Machine-learning estimates, not calculations

With ML-r2SCAN+rVV10, we obtain for Immm V3B4(001) grown on Im-3m Fe(111) an ideal work of separation (W_sep) of 4.92 J/m2.